Rough figures, taken from calculations and perturbed at random

* β-Ga2O3 (space group C2/m), Fe on Ga's site next to N on O's site: approximate HSE06 hybrid DFT (remark: the host may rearrange around Fe_Ga–N_O(+5); Fe_Ga–N_O(+5) may not be converged) pairing energy for (Fe_Ga-N_O)^+5 from Fe_Ga^+1 + N_O^+4 (positive if bound) -0.66 eV
* disilicon dinitride oxide (Si2N2O) (space group Cmc21), B-N pair (BSi–NO): approximate HSE06 hybrid DFT pairing energy for Fermi level at the conduction band minimum (positive if bound) -0.98 eV
* HfO2 (space group Pca21), Fe migration by the interstitial mechanism, polar orthorhombic, charge 0, unpaired electrons: 2: approximate r2SCAN meta-GGA ΔEm ([0 0 1] direction) 2.02 eV
* silicon (Si), As-As pair (AsSi–AsSi): approximate HSE06 hybrid DFT charge-state transition level (+2/+1) referenced to the VBM 0.72 eV
* α-quartz silica, P-S pair (PSi–SO): approximate HSE06 hybrid DFT pairing energy for (P_Si-S_O)^+1 from P_Si^+1 + S_O^0 (positive if bound) -0.01 eV
* cubic scandium oxide (space group Ia-3), N-Si pair (NO–SiSc): approximate HSE06 hybrid DFT charge-state transition level (+4/+3) referenced to the VBM 1.71 eV
* C (space group Fd-3m), P on C's site next to P on C's site: approximate HSE06 hybrid DFT pairing energy for Fermi level at the valence band maximum (positive if bound) -2.55 eV
* C-type yttrium oxide, Al-N pair (AlY–NO): approximate HSE06 hybrid DFT charge-state transition level (+2/0) under the CBM 3.07 eV
* molybdenite (molybdenum disulfide) (space group P63/mmc), O-H pair (O_S–H_i): approximate HSE06 hybrid DFT charge-state transition level (+1/0) referenced to the VBM 1.45 eV
* alpha-calcium fluoride, O-Y pair (OF–YCa): approximate HSE06 hybrid DFT pairing energy for (O_F-Y_Ca)^0 from O_F^-1 + Y_Ca^+1 (positive if bound) 0.92 eV
* TiO2 (space group I41/amd), Si migration by the interstitial mechanism, anatase, charge +4: approximate r2SCAN meta-GGA 3D migration energy barrier Em 1.88 eV
* aluminum nitride (AlN), W_i diffusion, 2+ charge state, unpaired electrons: 2: approximate r2SCAN meta-GGA migration barrier within the (0 0 1) plane 1.93 eV
* InGaZnO4 (space group P2/m), F on O's site next to Sn on In's site, an ordered alloy: approximate HSE06 hybrid DFT pairing energy for (F_O-Sn_In)^+2 from F_O^+1 + Sn_In^+1 (positive if bound) -0.91 eV
* germanium (Ge), As_i diffusion, neutral charge state, unpaired electrons: 1: approximate HSE06 hybrid DFT 3D migration energy barrier Em 0.16 eV
* hafnon (hafnium silicate), Si-Y pair (SiHf–YHf): approximate HSE06 hybrid DFT (remark: the host may rearrange around Si_Hf–Y_Hf(+1); the host may rearrange around Si_Hf(+2)) pairing energy for (Si_Hf-Y_Hf)^+1 from Si_Hf^+2 + Y_Hf^-1 (positive if bound) 1.03 eV
* zinc-blende ZnS, Si_i diffusion, neutral charge state: approximate r2SCAN meta-GGA (remark: At the highest saddle the closed shell isn't the lowest electronic state) 3D migration energy barrier Em 0.36 eV
* β-Si3N4 (space group P63/m), Al on Si's site next to Ti on Si's site: approximate HSE06 hybrid DFT pairing energy for (Al_Si-Ti_Si)^-1 from Al_Si^-1 + Ti_Si^0 (positive if bound) 0.27 eV
* magnesium oxide (MgO), Hf_i diffusion, 2+ charge state, unpaired electrons: 2: approximate r2SCAN meta-GGA (remark: If the spin changes on the way, to 0 unpaired electrons, the barrier in r2SCAN could be as low as 0.82 eV; If the spin changes on the way, to 0 unpaired electrons, the barrier in HSE06 could be as low as 0.78 eV) 3D migration energy barrier Em 1.36 eV
* BeO (space group P63mc), W migration by the interstitial mechanism, wurtzite, charge +2, unpaired electrons: 2: approximate r2SCAN meta-GGA migration barrier within the (0 0 1) plane 1.38 eV
* ordered Hf0.5Zr0.5O2 (space group Pc), Sr-vacancy pair (SrHf–VO), modeled as an ordered alloy: approximate HSE06 hybrid DFT pairing energy for (Sr_Hf-v_O)^-1 from Sr_Hf^-2 + v_O^+1 (positive if bound) 1.45 eV
* 4H-silicon carbide, Ga-P pair (GaSi–PC): approximate HSE06 hybrid DFT pairing energy for neutral defects (positive if bound) 3.71 eV
* h-BN (space group P63/mmc), B on N's site next to Si on B's site: approximate HSE06 hybrid DFT (remark: B_N–Si_B(-3) may not be converged) pairing energy for (B_N-Si_B)^-3 from B_N^-2 + Si_B^-1 (positive if bound) -0.19 eV
* corundum alumina, Br_i diffusion, 1+ charge state: approximate r2SCAN meta-GGA 3D migration energy barrier Em 1.51 eV
* monoclinic zirconia, Al-H pair (Al_Zr–H_i): approximate HSE06 hybrid DFT charge-state transition level (0/−2) referenced to the VBM 4.6 eV